Output of a DFT surrogate for possibly hypothetical materials

crystal	space group	theory	result
NaLaP₂S₆	P-31c	ML-r2SCAN+rVV10	estimated band gap with spin-orbit coupling 2.93 eV
Na₄PbS₄	P-42₁c	ML-r2SCAN+rVV10 shifted to the HSE06 gap	efficiency of an ideal solar cell 0.5 μm thick by direct absorption 12.5 %